Machine-learning estimates (not calculations):

Formula, Symmetry, Method, Surface energy [J/m²]
BaMg6In6 (11-22), "P6/mmm, no. 191", ML-r2SCAN, 0.59
Hf2SbTe2 (10-2), "P21/m, no. 11", ML-r2SCAN+rVV10, 0.58
LiBa3Lu2InAs2O5 (116), "I-4m2, no. 119", ML-r2SCAN, 0.85
Mg2CdS3 (001), "P42/mmc, no. 131", ML-r2SCAN+rVV10, 0.52